At the ML-HSE06 + SOC level, the CdTe–Al0.125Ga0.875As0.75Sb0.25 heterointerface, strained to AlAs (001) (remark: this method failed a lab check) shows a band offset VBM(CdTe) − VBM(Al0.125Ga0.875As0.75Sb0.25) of 0.18 eV. At the ML-r2SCAN+rVV10 level, zirconium silicon tantalum oxide glass (Zr0.49Si0.42Ta0.09O2.045) (remark: a learned potential made the glass) shows a density ρ of 4.30 g/cm^3. According to ML-HSE, LiCdGa3Sb4 (space group P-42m) has an estimated band gap E_g of 0.41 eV. At the ML-r²SCAN level, Al with Be in solid solution (750 K) shows a ΔG_seg (bulk → GB) of -0.37 eV. According to ML-HSE, Sr4AlSbO8 (space group Cmmm) has an estimated band gap E_g of 4.86 eV. At the ML-HSE06 + SOC level, the Hg0.25Zn0.75S–Al0.5Ga0.5P heterointerface, strained to In0.25Al0.75P (001) (remark: this method failed a lab check) shows a band offset CBM(Al0.5Ga0.5P) − CBM(Hg0.25Zn0.75S) of 0.32 eV. According to ML-r²SCAN, Cu3Tb3P4 (space group I-43d) has a high-frequency dielectric constant of 18.1. According to ML-r²SCAN, an amorphous SiO2–HfO2 dielectric stack incorporating a layer of Ga–Ag–O with cation fractions of 75% Ga and 25% Ag (remark: a learned potential made the glass; this method failed a lab check; the HfO2 is largely crystalline) has a threshold-voltage change (ΔV_TH) of -0.334 V. According to ML-r2SCAN+rVV10, P-3m1 PtS2(0001) on Pna21 ZnGeN2(010) (remark: this method failed a lab check) has a work of separation (WoS) of 0.45 J/m^2. At the ML-r2SCAN, without spin-orbit coupling level, TlScF6 (space group R-3) shows an effective mass of electrons of 0.87 m_e. At the ML-r²SCAN level, a dilute Pt dopant in Ag (space group P63/mmc) shows a ΔH_sol (elemental solute reference) of 0.01 eV. At the ML model of a dielectric-dependent hybrid + SOC level, K0.5Na0.5Nb0.5Sb0.5O3/KTaO3 on PrScO3(001) (remark: this method failed a lab check) shows a band offset VBM(K0.5Na0.5Nb0.5Sb0.5O3) − VBM(KTaO3) of -0.19 eV. According to ML-r2SCAN with HSE06's shift, amorphous Al47Zr23Nb18Si12 oxide (remark: a learned potential made the glass; this method failed a lab check) has an estimated optical band gap (Tauc) of 4.55 eV. At the ML-r2SCAN+rVV10 with HSE06 band edges level, the TaC(100)/1L-PdSe2 junction (remark: this method failed a lab check) shows an electron Schottky barrier of 0.77 eV. According to ML-r2SCAN, without spin-orbit coupling, over all directions, Ca4CdO5 (space group I-4m2) has an effective mass of electrons of 0.42 m_e. At the ML-r2SCAN with HSE06 band edges level, a native S interstitial in HgTeS3 (space group P21/c) (remark: further charges may be stable) shows a (+/0) CTL above the VBM of 0.67 eV. At the ML-RPBE level, a (131) slab of Nb5ScC6 (space group C2/m) shows a DFT-RPBE adsorption energy E_ads of H of 0.06 eV. According to ML-r2SCAN with HSE06 band edges, a film of ScAu on β-Ga2O3(-201) (remark: this method failed a lab check) has an electron Schottky barrier of -0.27 eV. At the ML-r²SCAN level, CaSiN2 (space group Pna21) shows an effective mass of electrons of 1.53 m_e. At the ML model of a dielectric-dependent hybrid + SOC level, the Sr0.5Ca0.5TiO3–CaHfO3 heterointerface, strained to Sr0.5Ca0.5GeO3 (001) (remark: this method failed a lab check) shows a band offset CBM(CaHfO3) − CBM(Sr0.5Ca0.5TiO3) of 2.53 eV. At the ML-HSE level, RbNa2CuGe2Au3S5 (space group C2/c) shows a formation energy of -0.63 eV per atom. According to ML-RPBE, a (001) slab of Al5RuCoFe3 (space group Pm) has an energy of adsorption of OH (GGA-RPBE) of -0.63 eV. At the ML-r²SCAN level, Mn5Fe5Cu2Sb6 (space group R-3) shows a K_0 of 89 GPa. At the ML-r²SCAN level, MnPaSc2Na2S2O6 (space group C2/m) shows an effective mass of electrons of 4.0 m_e. At the ML-r2SCAN+rVV10 level, La8GeSb3Te4 (space group R-3m) shows a formation energy of -1.68 eV per atom. At the ML-r2SCAN and r2SCAN+rVV10 level, Sr2ZnAsN (space group P21/m) shows a high-frequency dielectric constant of 7.60. According to ML-DD-RSH-CAM, Ge replacing Sb in KSb (space group P21/c) (remark: further charges may be stable) has a (+/0) CTL above the VBM of 0.32 eV. According to ML-HSE, CaAl2O4 (space group C2) has a high-frequency dielectric constant of 2.69. According to ML-r2SCAN+rVV10 with HSE06 band edges, a PdCu3(100) contact on BAs(110) (remark: this method failed a lab check) has an electron Schottky barrier of 1.39 eV. At the ML-r²SCAN level, Y in Ag at 450 K shows a ΔG_seg (bulk → GB) of -0.45 eV. At the ML-HSE level, silicon magnesium aluminum oxide glass (Si0.91Mg0.06Al0.03O1.925) (remark: a learned potential made the glass) shows an estimated E_g (with band tails) of 6.02 eV. At the ML-HSE level, Mo11TeO36 (space group P4mm) shows an estimated band gap E_g of 1.75 eV.